Surrogate-model predictions

Within estimated r2SCAN, W atom at an interstitial site with charge +1 in 4H-SiC is found to have a migration barrier of 2.4 eV.
Diffusing Cr interstitials in the +3 charge state in ZrO2 (tetragonal) was studied in surrogate HSE06, where its migration barrier equals 2.4 eV.